Machine-learning estimates, not calculations

Crystal & Space group & Case & Functional & Result \\
\hline
θ-Al2O3 & C2/m & Fe on Al's site next to Hf on Al's site & ML-predicted HSE06 & defect-pair binding energy for Fe_Al(0) + Hf_Al(+1) → Fe_Al–Hf_Al(+1) 0.1 eV \\
hexagonal GaN & - & As replacing a N atom next to Lu on the Ga site & ML-predicted HSE06 & charge-neutral pair binding energy -0.36 eV \\
silicon & - & As on the Si sublattice as a nearest neighbour of an interstitial Fe atom & ML-HSE06 & binding energy (positive if they attract) (As_Si(+1) + Fe_i(0) + e⁻ → As_Si–Fe_i(0)) 0.09 eV \\
monoclinic HfO2 & - & As_O-V_O complex & ML-HSE06 & association energy for As_O(-1) + v_O(-1) → As_O–v_O(-2) 0.6 eV \\
rutile SnO2 & - & C substituting for O paired with substitutional Cu on the Sn sublattice & ML-estimated HSE06 & binding energy (attraction positive) for C_O(+6) + Cu_Sn(-1) → C_O–Cu_Sn(+5) 5.15 eV \\
alpha-quartz SiO2 & P3221 & P_Si substitutional defect adjacent to P substituting for O & surrogate HSE06 & binding energy for E_F pinned at the valence band's top -0.89 eV \\
sinoite (Si2N2O) & - & Be_Si-V_Si complex & surrogate HSE06 & binding energy (positive if they attract) (Be_Si(-2) + v_Si(-2) → Be_Si–v_Si(-4)) -1.35 eV \\
diamond-cubic Ge & Fd-3m & single N interstitial directly beside the Pd-on-Ge substitution & ML-estimated HSE06 & binding energy associated with Pd_Ge(-1) + N_i(0) → Pd_Ge–N_i(-1) 1.26 eV \\
anatase TiO2 & I41/amd & 1NN complex of Si occupying one O site with a single Ta atom replacing Ti & ML-estimated HSE06 & binding energy associated with Si_O(+4) + Ta_Ti(+1) → Si_O–Ta_Ti(+5) -0.32 eV \\
wurtzite AlN & P63mc & Ta_Al substitutional defect immediately neighbouring the Zr-on-Al substitution & ML-predicted HSE06 & energy lowering upon pairing, Ta_Al(0) + Zr_Al(-1) → Ta_Al–Zr_Al(-1) 1.57 eV \\
wurtzite BeO & - & In_Be-Cl_i complex & estimated HSE06 & defect-pair binding energy for In_Be(-1) + Cl_i(-3) → In_Be–Cl_i(-4) 1.06 eV \\
4H-SiC & P63mc & Mg on Si's site next to interstitial Cu & estimated HSE06 & binding energy of the complex formed via Mg_Si(-2) + Cu_i(+1) → Mg_Si–Cu_i(-1) 1.7 eV \\